Estimates, from a fitted model

Table. ML-estimated bandgap [electronvolts].
Ca2FeSbO6, 2.28
BaK$_2$SiS$_4$, 4.23
Tl$_2$Hg$_3$I$_8$, 2.41
Y9Ta4Tl3O25, 3.79
PbHf$_{0.63}$Ti$_{0.37}$Fe$_{0.009}$O$_3$, 3.44
RbTl$_2$PBr$_4$, 2.53
Na$_2$Zn$_3$(GeO$_4$)$_2$, 3.95
Cs$_{0.95}$Rb$_{0.05}$Br, 7.01